trigonal CDy2O2V2 in P-3m1, no. 164
functional: ML-r2SCAN
constant-volume specific heat capacity at 298 K: 0.30 J/(g K)

orthorhombic CrO8Ra4Ta in Cmmm, no. 65
functional: ML-r2SCAN+U
constant-volume specific heat capacity at 298 K: 0.24 J/(g K)

BaAuS2 in C2/m
functional: ML-r2SCAN
constant-volume specific heat capacity at 298 K: 0.23 J/(g K)

trigonal Na3O in P-31m, no. 162
functional: ML-r2SCAN
constant-volume specific heat capacity at 298 K: 1.0 J/(g K)

rhombohedral CaCo2F8Pb in R3, no. 146
functional: ML-r2SCAN+U
constant-volume specific heat capacity at 298 K: 0.52 J/(g K)

hexagonal AuFr3O in P6_3/mmc, no. 194
functional: ML-r2SCAN+rVV10
constant-volume specific heat capacity at 298 K: 0.15 J/(g K)

monoclinic Br9Cd2HoRb2 in Pm, no. 6
functional: ML-r2SCAN+rVV10
constant-volume specific heat capacity at 298 K: 0.27 J/(g K)

monoclinic BaCaDyGaO5 in C2, no. 5
functional: ML-r2SCAN+U
constant-volume specific heat capacity at 298 K: 0.38 J/(g K)